Surrogate-model predictions (not first-principles results)

amorphous Zr68Ni19Ga13 was studied in ML-r2SCAN (remark: a learned potential made the glass), where its mean coordination equals 12.
hexagonal Y3Rh2PtAl3 in P-62m, #189 was studied in ML-r2SCAN, where its elastic constant (C33) equals 147 GPa.